ML estimates (not simulated directly)

According to ML-r2SCAN meta-GGA, O16TaTe2V3 (P1) has a VB1–VB2 splitting of 0.023 eV.
At the ML-r2SCAN meta-GGA level, Cu2GaBS4 (I-42m) shows a VB1–VB2 splitting of 0.061 eV.
At the ML-r2SCAN+rVV10 level, SrMgZnAsP (Cmc21) shows a VB1–VB2 splitting of 0.039 eV.
At the ML-r2SCAN+rVV10 level, TlAgRhPbCl7 (I4/m) shows a VB1–VB2 splitting of 0.072 eV.
According to ML-r2SCAN+rVV10, CsCuKSb (P2_1/m) has a VB1–VB2 splitting of 0.361 eV.
At the ML-r2SCAN meta-GGA level, GaN3O6Y6 (Cmcm) shows a VB1–VB2 splitting of 0.020 eV.
At the ML-r2SCAN+rVV10 level, Rb3ScAs2 (Ibam) shows a VB1–VB2 splitting of 0.506 eV.
At the ML-r2SCAN meta-GGA level, FLi2O2Sc (Pmmn) shows a VB1–VB2 splitting of 0.039 eV.
According to ML-r2SCAN meta-GGA, BaO5Sn2 (P-1) has a VB1–VB2 splitting of 0.082 eV.
According to ML-r2SCAN+rVV10, Cd4Na5O10Re (C2/m) has a VB1–VB2 splitting of 0.041 eV.
According to ML-r2SCAN+rVV10, CaZnH10C10O12 (P-1) has a VB1–VB2 splitting of 0.071 eV.
According to ML-r2SCAN+rVV10, AuCs3K6O8PdTe2 (C2/c) has a VB1–VB2 splitting of 0.012 eV.
At the ML-r2SCAN+rVV10 level, K2S5 (P2_12_12_1) shows a VB1–VB2 splitting of 0.001 eV.
According to ML-r2SCAN meta-GGA, AlCe2MgN3Te2 (C2/m) has a VB1–VB2 splitting of 0.112 eV.
According to ML-r2SCAN meta-GGA, Ca2O6RaTe (P-1) has a VB1–VB2 splitting of 0.037 eV.
At the ML-r2SCAN meta-GGA level, CoO15Ra2Sr3U (I-42d) shows a VB1–VB2 splitting of 0.024 eV.
At the ML-r2SCAN+rVV10 level, C10H6Cl2N2O2 (P2_1/c) shows a VB1–VB2 splitting of 0.001 eV.
At the ML-r2SCAN meta-GGA level, InMg2O6V (P2_1/c) shows a VB1–VB2 splitting of 0.003 eV.
At the ML-r2SCAN+rVV10 level, Br6Se2Ta (P-1) shows a VB1–VB2 splitting of 0.107 eV.
According to ML-r2SCAN+rVV10, RaCdSbH (P4/nmm) has a VB1–VB2 splitting of 0.001 eV.
According to ML-r2SCAN meta-GGA, Ca3Cd2P4Sr (P2_1/c) has a VB1–VB2 splitting of 0.053 eV.
According to ML-r2SCAN meta-GGA, Ca3Ga8S4SrTe12 (P-1) has a VB1–VB2 splitting of 0.095 eV.
According to ML-r2SCAN+rVV10, F9H16P2Rb3S27 (P2_12_12_1) has a VB1–VB2 splitting of 0.000 eV.
According to ML-r2SCAN meta-GGA, Ga2O6Ra3 (I4/mmm) has a VB1–VB2 splitting of 0.010 eV.
At the ML-r2SCAN+rVV10 level, C13H11BrO3S (P-1) shows a VB1–VB2 splitting of 0.033 eV.
At the ML-r2SCAN meta-GGA level, NaKZnF4 (Imma) shows a VB1–VB2 splitting of 0.039 eV.
At the ML-r2SCAN meta-GGA level, F5Na3OTi (I4mm) shows a VB1–VB2 splitting of 0.002 eV.
According to ML-r2SCAN+rVV10, AgPo3RbTh (C2) has a VB1–VB2 splitting of 0.096 eV.
At the ML-r2SCAN meta-GGA level, BBaS4Sc (P3m1) shows a VB1–VB2 splitting of 0.327 eV.
According to ML-r2SCAN meta-GGA, F6Mg3S2Sn (P-3m1) has a VB1–VB2 splitting of 0.000 eV.
According to ML-r2SCAN meta-GGA, AuCuO4Y2 (C2/c) has a VB1–VB2 splitting of 0.013 eV.
According to ML-r2SCAN+rVV10, Cd2NaTe4Y (P-3m1) has a VB1–VB2 splitting of 0.000 eV.